| formula | symmetry | method | remark | result |
|---|---|---|---|---|
| Ba2Rh2Zn | R-3m | ML-rev-vdW-DF2 | - | enthalpy of formation -0.3 eV/atom |
| Hf36ZrSn18H17 | P-3m1 | ML-r2SCAN | - | rigidity modulus 61 GPa |
| IrO2(110)/monolayer MoS2 | - | ML-r²SCAN+rVV10 with HSE06 band edges | this method failed a lab check | n-type Schottky barrier height 1.2 eV |
| cubic LaPt2(100)/tetragonal CuGaTe2(110) | - | ML-r²SCAN+rVV10 with HSE06 band edges | this method failed a lab check | n-type Schottky barrier height 0.7 eV |